To the reader: each result here is what a machine-learned model estimates the named functional would give, not a calculation or measurement. Some random noise has been added.

As for Ge substituting for Si at the boundary between Si(110) and a film of SrGe (remark: an idealized interface), the interface segregation energy with surrogate r2SCAN comes out at -0.5 eV.
For a system consisting of the Cr3Si/Si(110) interface with a single Fe interstitial (remark: an idealized interface), the surrogate r2SCAN energy of segregation (dopant at the optimal interface site minus dopant in the semiconductor) is -2.5 eV.
When the complex formed when an extra W atom between lattice sites joins a cluster of one Ge substituted next to a vacancy in Si (remark: all defects neutral) is treated with surrogate HSE06, the interstitial trapping energy is about 3.5 eV.
For the nearest-neighbour configuration of H occupying one S site and interstitial H in ZnS, the surrogate HSE06 defect binding energy (pair and separate parts all uncharged, positive means bound) is 3.2 eV.
Property: minimum segregation energy (interface minus semiconductor interior, at the most favourable site); system: a single Be atom replacing Si at an interface site in the amorphous Ga2O3/Si3Ge(001) stack (remark: an idealized interface; a learned potential made the glass); surrogate r2SCAN value: -0.37 eV.
Applied to the P-on-Sc substitution and As substituting for O on neighbouring sites in bixbyite Sc2O3, surrogate HSE06 gives the neutral complex binding energy as 5.1 eV.
The short answer is that the surrogate r2SCAN interfacial segregation energy (energy at the preferred interface site, taking the semiconductor interior as zero) for Sn at a site normally held by Si at the Ni3Sb (relaxed from COD 1537947)/Si(001) interface (remark: an idealized interface) is -0.2 eV.
The short answer is that the surrogate HSE06 defect-defect binding energy for substitutional Te on the O site immediately neighbouring an interstitial F atom in quartz-type GeO2 (remark: all defects neutral) is about 1.09 eV.
Entry for interstitial Pd where YB12 meets Si(110) (remark: an idealized interface): surrogate r2SCAN interfacial dopant segregation energy = -1.01 eV.
The solute segregation energy (energy with the dopant at its preferred interface site less that with it in the semiconductor) for the TiSi (FeB type)/SiGe(001) heterointerface hosting the Ga_Si substitutional defect (remark: an idealized interface), according to surrogate r2SCAN, is -0.67 eV.
Result for a complex of one vacancy and two B and one Sn on adjoining lattice sites in Ge (remark: all defects neutral), surrogate HSE06 level, total cluster binding energy: about 0.9 eV.
For a system consisting of an interstitial Fe atom trapped by a vacancy with three Sb on neighbouring lattice sites in Ge, the surrogate HSE06 attachment energy (one extra neutral interstitial joining a neutral cluster, positive if bound) is 1.99 eV.
